# Predictions of a model fitted to DFT (not first-principles results)

With ML-r2SCAN+rVV10, we obtain for Nd₂H₃S₅O₂ (No. 9) a hole mass of 3.4 m_e.